Rough figures, taken from calculations and perturbed at random.

In the approximate DFT-r2SCAN description of rhenium in rhodium at 500 K, the Gibbs free energy of grain boundary segregation is -0.20 eV.
For the E_c − E_F at the interface of the TiSb/GaP(001) metal-semiconductor junction (remark: this method failed its lab check), approximate r2SCAN with HSE06 band edges yields about 1.0 eV.
For Al on Zr's site next to C on O's site in HfZrO4 (Pc, an ordered alloy), the E_bind (isolated defects minus complex) for neutral defects expected from approximate DFT-HSE06 is 3.25 eV.
The approximate DFT-HSE06 E_c − ε(3+/2+) for a nearest-neighbor Ge_Y–Oᵢ pair in cubic yttrium(III) oxide (No. 206) (remark: the host may rearrange around Ge_Y–O_i(+3)) is 5.5 eV.
Property: relative energy of the most stable configuration found at 5.67 Å separation (q = -2, closest pair set to zero); system: a nearest-neighbor Cu_Ga–In_Ga pair in zinc-blende gallium(III) arsenide (No. 216); approximate DFT-r2SCAN value: -0.1 eV.
With exchange and correlation described by approximate DFT-r2SCAN, the single-vacancy formation energy for Co migration by the vacancy mechanism in Ta (Im-3m, bcc, on Ta's site, paired with a vacancy of Ta) is 3.00 eV.
Applied to a cubic CoSi(110) contact on cubic Cs₂PbCl₆(110) (remark: this method failed a lab check: a barrier's change between two metals on one substrate), approximate r2SCAN+rVV10 with HSE06 band edges gives the E_F − E_v at the interface as about 2.57 eV.
The predicted CBM of the film relative to the substrate for rhombohedral Al₂O₃(0001) on tetragonal SnO₂(100), using approximate r2SCAN+rVV10 with HSE06 band edges, is 6.94 eV.
Density functional theory with approximate DFT-HSE06 puts the E_bind (isolated defects minus complex) for neutral defects for a nearest-neighbor F_O–Si_Al pair in rhombohedral perovskite lanthanum aluminum oxide at about 0.07 eV.
According to approximate DFT-HSE06, the E_bind (isolated defects minus complex) for neutral defects for a nearest-neighbor Sn_Hf–Oᵢ pair in monoclinic hafnium dioxide equals about 0.1 eV.
According to approximate DFT-HSE06, the E_bind (isolated defects minus complex) for Fermi level at the host's own trapped hole's level for a nearest-neighbor Mg_Hf–Sn_Hf pair in monoclinic hafnium dioxide (No. 14) (remark: the host may rearrange around Mg_Hf–Sn_Hf(+2); the host may rearrange around Mg_Hf(+2)) equals 0.47 eV.
